README: all listed values are machine-learned estimates of what the stated method would give and should not be cited as calculations or measurements. Some random noise has been added.

When an interface holding sulfur at an areal density of 8.0 nm^-2 between Au (111) and TiSi2 (010) (C49 type) (remark: this method has passed no lab check, and failed one on pairs that react) is treated with ML-r2SCAN+rVV10, the interfacial work of separation is 0.58 J m-2.
Based on ML-r2SCAN, the relaxed interfacial work of separation for RuAl (110) on Re-ended rhenium diboride-type ReB2 (0001) with fluorine at a dose of 5.9e14 cm^-2 between them (remark: not checked against measurements) is estimated at 2.2 J m-2.
Going by ML-r2SCAN, the work of separation (relaxed separated slabs minus the joined interface, per unit area, with the impurity on its preferred side) for the Fe (110)/Pt-ended delafossite-type PtCoO2 (0001) junction incorporating titanium at 13.1 atoms per nm² (remark: not checked against measurements) should be 5.6 J m-2.
For Hf (0001) deposited over chromium at 11.3 atoms per nm² on Fe2P-type Pd2Si (11-21) (remark: this method has passed no lab check, and failed one on pairs that react), ML-r2SCAN+rVV10 gives the work of separation after relaxation as 3.7 J m-2.
Q: What is the ML-r2SCAN relaxed work of separation (impurity left on the energetically preferred surface) for the interface between Ag (001) and Si-ended A15-type V3Si (111) containing 5.3 atoms of carbon per square nanometre (remark: not checked against measurements)? A: 1.54 J m-2.
For an overlayer of Pd (001) on B-ended CuAl2-type Mo2B (001) with chlorine impurities at 8.2e14 cm⁻² at the buried interface (remark: this method has passed no lab check, and failed one on pairs that react), the ML-r2SCAN+rVV10 relaxed work of separation (impurity left on the energetically preferred surface) is 0.88 J m-2.
Going by ML-r2SCAN, the relaxed adhesion energy (work per area to split the interface, minimized over which surface keeps the impurity) for the Co (0001)/fluorite-type CaF2 (111) boundary decorated with an amount of manganese equivalent to 0.50 ML (remark: not checked against measurements) should be about 0.6 J m-2.
Using ML-r2SCAN+rVV10, we find that the relaxed work of separation for Sn (100) deposited over an amount of fluorine equivalent to 0.90 ML on Al2O3 (100) (β-gallia type) (remark: this method failed a lab check: a work of adhesion's change between two substrates) is 0.70 J m-2.
If you need the relaxed work of separation (impurity left on the energetically preferred surface) for Ir (111)/spinel-type ZnGa2O4 (001) with an amount of oxygen equivalent to 0.29 ML between film and substrate (remark: not checked against measurements), ML-r2SCAN gives 0.1 J m-2.
The ML-r2SCAN result for the interfacial work of separation (both surfaces relaxed, impurity retained by the one that binds it more strongly) of the Cu (111)-on-rutile-type MgF2 (100) interface carrying 1.1e15 atoms/cm² of boron (remark: not checked against measurements) is 0.08 J m-2.
For the Ag (111)/TaN (001) (rock salt type) junction incorporating nitrogen at a coverage of 0.62 ML (remark: this method has passed no lab check, and failed one on pairs that react), we find the ML-r2SCAN+rVV10 relaxed film-substrate work of separation to be 0.90 J m-2.
For a film of Pd (001) on rock salt-type CaO (001) with titanium at a dose of 3.5e14 cm^-2 at the interface (remark: not checked against measurements), the relaxed separation energy per unit area expected from ML-r2SCAN is 1.36 J m-2.
Note that the ML-r2SCAN relaxed film-substrate work of separation for Mo (110) in contact with HfO2 (111) (baddeleyite type) across an interface containing sulfur at 8.2 atoms per nm² (remark: not checked against measurements) is about 0.2 J m-2.
Property: relaxed work of separation (impurity left on the energetically preferred surface); system: the CuAu (101)/Ru-ended caesium chloride-type RuSi (111) interface after the addition of 6.8 atoms/nm² of phosphorus (remark: this method has passed no lab check, and failed one on pairs that react); ML-r2SCAN+rVV10 value: about 1.54 J m-2.
Method: ML-r2SCAN+rVV10; property: work of separation (relaxed separated slabs minus the joined interface, per unit area, with the impurity on its preferred side); structure: the Al3Sc (111)/WSi-ended W5Si3-type W5Si3 (110) boundary decorated with 6.0e14 atoms/cm² of hydrogen (remark: this method has passed no lab check, and failed one on pairs that react); value: about 2.8 J m-2.
Turning to Cr (110) bonded to anti-CdI2-type Ta2C (01-11) with chlorine at a dose of 1.0e15 cm^-2 in between (remark: this method has passed no lab check, and failed one on pairs that react), the ML-r2SCAN+rVV10 relaxed interfacial work of separation amounts to 0.95 J m-2.
